Neural-network predictions for known or invented materials

When a-In0.53Sn0.38Hf0.09O1.73 is calculated with ML-r²SCAN+rVV10 (remark: a learned potential made the glass), the Young's modulus is 119 GPa. We ran ML-r²SCAN+rVV10 on amorphous silicon magnesium yttrium oxynitride (Mg/(Si+Mg+Y) = 0.28, Y/(Si+Mg+Y) = 0.14, N/(N+O) = 0.16) (remark: a learned potential made the glass) and found that its Young's modulus is 109 GPa. We ran ML-r²SCAN+rVV10 on a-B0.5Si0.42Ga0.08 (2.342 g/cm3) (remark: a learned potential made the glass) and found that its Young's modulus is 158 GPa. We ran ML-r²SCAN+rVV10 on amorphous Al89Mg11 oxide (remark: a learned potential made the glass) and found that its Young's modulus is 154 GPa.